# A fitted model's guesses for possibly hypothetical materials (not calculations)

GaZn2Ti3 (#65)
functional: ML-r2SCAN
room-temperature resistivity: 24 μΩ·cm

Cu56Ti4SiP3 (#47)
functional: ML-r2SCAN
room-temperature resistivity: 23 μΩ·cm

inverse spinel FeNi2S4 (#74)
functional: ML-r2SCAN
room-temperature resistivity: 46 μΩ·cm

WSi (#198)
functional: ML-r2SCAN
room-temperature resistivity: 28 μΩ·cm